{"formula": "HfSiGe", "sg": "#189", "case": "(11-21) slab", "xc": "an ML model of the study of adsorption in HSE06+D4 (starting from r²SCAN's structures)", "adsorption energy of chlorine from HSE06 with the D4 dispersion correction [eV]": -2.1}
{"formula": "KNaLaSmO4", "sg": "#143", "case": "(10-10) slab", "xc": "an ML model of the study of adsorption in HSE06+D4 (starting from r²SCAN's structures)", "adsorption energy of sulfur from HSE06 with the D4 dispersion correction [eV]": -0.7}
{"formula": "Ga3ScO6", "sg": "#11", "case": "(100) slab", "xc": "an ML model of the study of adsorption in HSE06 (starting from r²SCAN's structures)", "energy of adsorption of H2O from the Heyd–Scuseria–Ernzerhof (HSE06) functional [eV]": -0.6}
{"formula": "FeZr5", "sg": "#65", "case": "(130) slab", "xc": "an ML model of the study of adsorption in HSE06+D4 (starting from r²SCAN's structures)", "adsorption energy of sulfur from HSE06 with the D4 dispersion correction [eV]": -3.9}
{"formula": "MgGa4", "sg": "#10", "case": "(100) slab", "xc": "ML-RPBE", "E_ad of S using RPBE [eV]": -0.8}
{"formula": "Mg8Fe7RuRh8In8", "sg": "#119", "case": "(100) slab", "xc": "ML-RPBE", "E_ad of O using RPBE [eV]": -0.8}
{"formula": "Pb3Er8P5Te24", "sg": "#8", "case": "(001) slab", "xc": "ML-RPBE", "E_ad of S using RPBE [eV]": 0.2}
{"formula": "AlW3B4", "sg": "#25", "case": "(111) slab", "xc": "ML-RPBE", "E_ad of N using RPBE [eV]": -0.9}